Machine-learning estimates, not calculations

RuO2(101) (P42/mnm) covered by HfRu(110) (Pm-3m) by surrogate r2SCAN+rVV10 -> work per unit area to separate the interface into two free surfaces 4.28 J m-2
TaS2(0001) (P63/mmc) covered by V(111) (Im-3m) by surrogate r2SCAN+rVV10 -> work per unit area to separate the interface into two free surfaces 3.13 J m-2
BiPO4(10-10) (P3121) covered by CaIr2P2(10-10) (P3221) by surrogate r2SCAN+rVV10 -> work per unit area to separate the interface into two free surfaces 1.53 J m-2
P63/mmc Ti3AlC2(0001) on Fm-3m Th(111) by surrogate r2SCAN+rVV10 -> work per unit area to separate the interface into two free surfaces 2.97 J m-2